hexagonal Ba5La5AlZn [P6_3] / ML-DFT-r2SCAN / plasma frequency 1.37 eV
Ir4Rh9In5 [R-3m] / ML-DFT-r2SCAN / plasma frequency 3.61 eV
tetragonal ScTi2Sb2 [P4/mbm] / ML-DFT-r2SCAN / plasma frequency 1.90 eV
hexagonal Ru3PtCu2Zn3 [P-62m] / ML-DFT-r2SCAN / plasma frequency 3.94 eV
rhombohedral Hf2Co3Au [R-3m] / ML-DFT-r2SCAN / plasma frequency 3.17 eV
tetragonal Ba2Pt4As2P [I-4m2] / ML-DFT-r2SCAN / plasma frequency 3.24 eV
trigonal Ta3WSi8 [P3m1] / ML-DFT-r2SCAN / plasma frequency 3.17 eV
orthorhombic Y4IrSi3 [Pmm2] / ML-DFT-r2SCAN / plasma frequency 2.70 eV
Sr11ZnN5 [C2/m] / ML-r2SCAN+rVV10 / plasma frequency 1.53 eV
Sr2IrC2 [Fdd2] / ML-DFT-r2SCAN / plasma frequency 2.21 eV
tetragonal Ca3Mg3Zr8Pd9 [I4/mmm] / ML-r2SCAN, from the Fermi surface / average plasma frequency 2.76 eV
monoclinic Y3Rh4Ga2 [C2/m] / ML-DFT-r2SCAN / plasma frequency 3.42 eV